About these data: all values are estimated by a machine-learned model of the named method and are neither calculated nor measured. Some random noise has been added.

With ML-estimated HSE, the interstitial-to-cluster binding energy for interstitial lithium trapped by the vacancy-dopant cluster S3V in diamond cubic Si (Fd-3m) (remark: all defects neutral) is 1.81 eV.
For reference, the ML-estimated r²SCAN+rVV10 interfacial work of separation for the Ir(001)/Fe2P-type Pd2Si(0001) interface after the addition of carbon at a dose of 3.7e14 cm^-2 (remark: this method has passed no lab check, and failed one on pairs that react) is 3.4 J m⁻².
Using ML-estimated r²SCAN, we find that the solute segregation energy (energy with the dopant at its preferred interface site less that with it in the semiconductor) for interstitial ruthenium in the interfacial region of Ni2B/Si(001) (remark: an idealized interface) is -2.2 eV.
This section concerns the complex formed by a Zr monovacancy and Ag incorporated on the Si sublattice in tetragonal zirconium silicate (ZrSiO₄) (I4₁/amd), whose E_b for neutral pair from neutral constituents (positive means attraction) in ML-estimated HSE is 2.4 eV.
The entry for a B dopant on a Ge site complexed with a W dopant on a Ge site (BGe–WGe) in α-quartz GeO₂ (P3₁21) records the ML-estimated HSE binding energy (positive if they attract) (between neutral defects) as about 3.4 eV.
For interstitial tantalum located at the Si(111)/PtSn boundary (remark: an idealized interface), the ML-estimated r²SCAN interface segregation energy (referenced to the dopant inside the semiconductor, negative if the best interface site attracts it) is -1.54 eV.
The ML-estimated r²SCAN+rVV10 result for the relaxed separation work of an interface holding zirconium at 2.7 atoms per nm² between Sn(100) and B-terminated aluminium diboride-type ScB2(0001) (remark: this method has passed no lab check, and failed one on pairs that react) is about 2.43 J m⁻².
Within ML-estimated r²SCAN+rVV10, the film-substrate work of separation (including relaxation, with the impurity remaining on the surface where it is more stable) for the Rh(001)/SiC(10-10) (4H type) boundary decorated with oxygen impurities at 3.2e14 cm⁻² (remark: this method failed its lab check) comes to 3.5 J m⁻².
If you need the stepwise interstitial binding energy for interstitial vanadium added to a vacancy decorated with three Ga on adjacent substitutional sites in diamond-cubic Ge (remark: all defects neutral), ML-estimated HSE gives about 2.36 eV.
We report the ML-estimated HSE interstitial trapping energy for a single chlorine interstitial bound to a vacancy whose nearest neighbours include four As in germanium (remark: all defects neutral) as 1.3 eV.
